Estimated by a model fitted to DFT

| Compound | Space group | Case | Method | Remark | E(+/0) - E_VBM [eV] |
|---|---|---|---|---|---|
| monoclinic HfO2 | No. 14 | Y–Na defect pair (Y_{Hf}–Na_{i}) | ML-hybrid DFT (HSE06) | shallow levels aren't counted | 0.29 |